Machine-learning estimates for real and hypothetical materials (not first-principles results).

Calculations on Li2S (111) on BaZnOS (010) with ML-r2SCAN+rVV10 with HSE06 band edges yield a valence offset (film less substrate) of 0.61 eV. With ML-r2SCAN on a learned potential's paths, we obtain for Pt diffusion via vacancies in La2YMg2AlPt12 (space group I4/mmm, #139) (path: the easiest) a migration barrier of 1.42 eV. Calculations on a neutral O vacancy in Ag21Cu3Si7BO32 (space group R3) (O-rich) with ML-r2SCAN meta-GGA yield a defect formation energy of 0.45 eV. With ML-r2SCAN meta-GGA, we obtain for EuRhMoO6 (space group P-31c, #163) an estimated band gap of 0.00 eV. Calculations on amorphous Ge44Si12Sb4S21Se19 with ML-r2SCAN+D3 (remark: a learned potential made the glass) yield a formation energy of -0.12 eV/atom. With ML-r2SCAN meta-GGA, we obtain for La2YCu3Pt12 (space group P6_3mc, #186) an estimated band gap of 0.00 eV. With ML-r2SCAN+rVV10, we obtain for the (11-23) facet of KNa3Cl4 (space group R3m, #160) a surface energy of 0.32 J/m2. With ML-r2SCAN meta-GGA, we obtain for Zn3Ga4Ni2RuW4 (space group Amm2, #38) an energy of formation of -0.09 eV/atom. Calculations on the (10-10) surface of BaTiSe3 (space group P63/mmc) with ML-r2SCAN meta-GGA yield a work function of 4.38 eV. With ML-HSE06 + spin-orbit coupling, we obtain for the interface of AlxGa1−xAs (x = 0.1875) with InxAl1−xP (x = 0.75), coherently strained to (001)-oriented GaAs (remark: this method failed a lab check) a hole barrier from the first layer into the second of 0.41 eV. With ML-r2SCAN meta-GGA, we obtain for the (11-23) facet of Sc2Te3 (space group R-3m, #166) a surface energy of 0.31 J/m2. Calculations on Sr4Ga2O6Te (space group I4/mmm, #139) with ML-r2SCAN+rVV10 yield a hole mass of 0.79 m_e. With ML-HSE06 hybrid DFT, we obtain for Rb4SnSiTe6 (space group P1, #1) an estimated band gap of 1.86 eV. Calculations on HgCs2Te2 (space group Ibam, #72) with ML-HSE06 hybrid DFT yield an estimated band gap of 2.18 eV. Calculations on the (001) surface of CuZn2GaTe4 (space group I-42m) with ML-r2SCAN meta-GGA yield an adsorption energy of Cl by r2SCAN of -0.18 eV. With ML-HSE06 hybrid DFT, we obtain for the (010) facet of Mg3Se2Te (space group Cc, #9) (from the bulk band edges) an ionization energy of 6.51 eV.